Estimates, from a fitted model

Columns: ML-estimated band-gap energy [electron-volts]; ML-estimated average atomic volume [Å^3]; ML-estimated static dielectric constant; ML-estimated shear modulus [gigapascals]
Cr2SiAg2Se4S2: 1.13 20.8 12.9 22.8
zinc cadmium phosphide (Zn2.3Cd0.7P2): 1.14 19.03 19.9 32.0
Sb0.2Bi0.8SI: 1.62 30.0 48.1 11.9
barium cadmium gallium nitride (Ba5CdGa2N6): 1.43 20.1 25.0 31.6
AsAu: 0.74 20.8 17.4 19.8
barium europium gallium oxide (Ba3.996Eu0.004Ga14O25): 4.59 13.81 11.1 47.8
WSiO4: 1.65 10.67 10.1 94
strontium gadolinium iridium oxide (Sr2GdIrO6): 0.76 13.91 17.4 52